Predictions of a model fitted to DFT.

trigonal Ba$_{3}$Fe$_{3}$NbSi$_{2}$O$_{14}$ in P321, no. 150 by ML-r2SCAN+U (remark: without LO-TO splitting) -> highest zone-center phonon 988 cm-1
amorphous La54Al32Sb14 oxide by ML-HSE06 (remark: a learned potential made the glass) -> predicted gap with tail states 4.84 eV
triclinic ZrCrPt$_{2}$O$_{8}$ in P1, no. 1 by ML-HSE06 -> electronic permittivity 8.1
In$_{0.3125}$Ga$_{0.6875}$P/AlAs$_{0.1875}$P$_{0.8125}$, (001) orientation, at the in-plane lattice constant of InP by ML-HSE06 + spin-orbit coupling (remark: this method failed a lab check) -> electron barrier from the first layer into the second -0.22 eV
ErTaO4 in I41/amd by ML-r²SCAN -> bulk modulus 155 GPa
antifluorite Na$_{2}$O (110)/orthorhombic PdP$_{2}$O$_{6}$ (210) stack by ML-r2SCAN+rVV10 with HSE06 band edges -> valence offset (film less substrate) 0.90 eV
monoclinic Sc$_{2}$C$_{2}$O$_{7}$ in C2/m, no. 12 by ML-HSE06 -> electronic permittivity 3.22
monoclinic La$_{2}$Ti$_{2}$SiO$_{9}$ in C2/m, no. 12, Pr-for-La substitution (Pr$_{\mathrm{La}}$) by ML-DD-RSH-CAM (remark: further charges may be stable; 4f levels left out) -> transition level above valence band (+1/0) 1.47 eV
monoclinic Li$_{7}$Ba$_{6}$Ag$_{3}$MgGe$_{4}$Si$_{2}$S$_{24}$ in P2, no. 3 by ML-r²SCAN -> bulk modulus 43.1 GPa
IrO$_{2}$ (110)/phosphorene monolayer by ML-r2SCAN+rVV10 with HSE06 band edges (remark: this method failed a lab check) -> electron barrier 0.30 eV
orthorhombic WTa$_{5}$Ru$_{6}$ in Immm, no. 71 by ML-r²SCAN -> predicted band gap 0.00 eV
NbON in P21/m, (100) surface by ML-r²SCAN -> ionization potential 7.06 eV